Crystal  Functional  Remark  Young's modulus [GPa]
amorphous W-Hf-Al-O (cation ratio W:Hf:Al = 70:17:13)  ML-r2SCAN+rVV10  a learned potential made the glass  44.7
amorphous Si-Y-Al-O (cation ratio Si:Y:Al = 52:26:22)  ML-r2SCAN+rVV10  a learned potential made the glass  89
amorphous Al-Ba-O (cation ratio Al:Ba = 78:22)  ML-r2SCAN+rVV10  a learned potential made the glass  90
amorphous Lu-Ga-W-O (cation ratio Lu:Ga:W = 74:15:11)  ML-r2SCAN+rVV10  a learned potential made the glass  106
amorphous Fe-Co-B (32 at.% Co and 12 at.% B, balance Fe)  ML-DFT-r2SCAN  a learned potential made the glass; the modulus is about 15% above a fully relaxed glass's  163
amorphous Nb-B-Zn-Ti-O (cation ratio Nb:B:Zn:Ti = 52:32:8:8)  ML-r2SCAN+rVV10  a learned potential made the glass  66
amorphous Hf-H-N (27 at.% H and 9 at.% N, balance Hf, 2.216 g/cc)  ML-r2SCAN+rVV10  a learned potential made the glass  128
amorphous C38H40Ta22 at 2.476 g/cm³  ML-r2SCAN+rVV10  a learned potential made the glass  269